# Values estimated by a neural network for known or invented materials (not first-principles results)

We ran ML-HSE06 with spin-orbit coupling where it matters, averaged at 300 K, over all directions on AlHgKS$_{3}$ [No. 20] (carriers: holes) and found that its direction-averaged hole mass from HSE06 is 1.42 m0.
We ran an ML model of a learned potential on melt-quenched amorphous Ga$_{0.96}$Mg$_{0.04}$O$_{0.82}$N$_{0.44}$ and found that its mass density ρ$_{m}$ is 4.37 g cm⁻³.
We ran ML-r2SCAN+rVV10 on Ni$_{3}$MnPoTe$_{9}$ [No. 12] and found that its shear modulus μ is 17.7 GPa.
We ran ML-r²SCAN on KAlS$_{2}$O$_{6}$ [No. 63] (at 300 K) and found that its k$_{L}$ (no isotope scattering) is 2.51 W/mK.